Machine-learning estimates for materials that may not exist

ML-r²SCAN+rVV10 with HSE06 band edges run on Zn(0001) on SiO2(111) (α-cristobalite structure) finished: n-type SBH = 4.68 eV